Machine-learning estimates for materials that may not exist.

When the Zn₀.₃₇₅Cd₀.₆₂₅S₀.₀₆₂₅Se₀.₉₃₇₅/Al₀.₅Ga₀.₅As₀.₁₈₇₅Sb₀.₈₁₂₅ heterojunction, pseudomorphic on GaSb(001) is calculated with ML-HSE06+SOC (remark: this method failed a lab check), the CBM of Al₀.₅Ga₀.₅As₀.₁₈₇₅Sb₀.₈₁₂₅ relative to Zn₀.₃₇₅Cd₀.₆₂₅S₀.₀₆₂₅Se₀.₉₃₇₅ is 0.85 eV. We ran ML-HSE06+SOC on In0.75Al0.25As0.9375P0.0625/AlP on GaAs(001) (remark: this method failed a lab check) and found that its CBM of AlP relative to In₀.₇₅Al₀.₂₅As₀.₉₃₇₅P₀.₀₆₂₅ is -0.07 eV. We ran ML-HSE06+SOC on the In₀.₀₆₂₅Ga₀.₉₃₇₅As₀.₆₂₅P₀.₃₇₅/GaAs₀.₇₅Sb₀.₂₅ heterojunction, pseudomorphic on Si₀.₇₅Ge₀.₂₅(001) (remark: this method failed a lab check) and found that its CBM of GaAs₀.₇₅Sb₀.₂₅ relative to In₀.₀₆₂₅Ga₀.₉₃₇₅As₀.₆₂₅P₀.₃₇₅ is -0.06 eV. When the ZnS₀.₆₈₇₅Te₀.₃₁₂₅/In₀.₂₅Al₀.₇₅P heterojunction, pseudomorphic on ZnS₀.₁₂₅Se₀.₈₇₅(001) is calculated with ML-HSE06+SOC (remark: this method failed a lab check), the CBM of In₀.₂₅Al₀.₇₅P relative to ZnS₀.₆₈₇₅Te₀.₃₁₂₅ is -0.15 eV. When the Si/Si₀.₇₁₈₇₅Ge₀.₂₈₁₂₅ heterojunction, pseudomorphic on Si₀.₉₃₇₅Sn₀.₀₆₂₅(001) is calculated with ML-HSE06+SOC (remark: this method failed a lab check), the CBM of Si₀.₇₁₈₇₅Ge₀.₂₈₁₂₅ relative to Si is 0.23 eV. When the Si₀.₃₁₂₅Ge₀.₆₈₇₅/Si₀.₆₈₇₅Ge₀.₃₁₂₅ heterojunction, pseudomorphic on Si₀.₂₅Ge₀.₇₅(110) is calculated with ML-HSE06+SOC (remark: this method failed a lab check), the CBM of Si₀.₆₈₇₅Ge₀.₃₁₂₅ relative to Si₀.₃₁₂₅Ge₀.₆₈₇₅ is -0.24 eV. We ran ML-HSE06+SOC on the GaAs₀.₈₇₅P₀.₁₂₅/Al₀.₇₅Ga₀.₂₅As heterojunction, pseudomorphic on Al₀.₇₅Ga₀.₂₅As(110) (remark: this method failed a lab check) and found that its CBM of Al₀.₇₅Ga₀.₂₅As relative to GaAs₀.₈₇₅P₀.₁₂₅ is 0.22 eV. We ran ML-HSE06+SOC on Zn0.0625Cd0.9375S/Al0.875Ga0.125As0.375Sb0.625 on GaAs(001) (remark: this method failed a lab check) and found that its CBM of Al₀.₈₇₅Ga₀.₁₂₅As₀.₃₇₅Sb₀.₆₂₅ relative to Zn₀.₀₆₂₅Cd₀.₉₃₇₅S is 0.73 eV.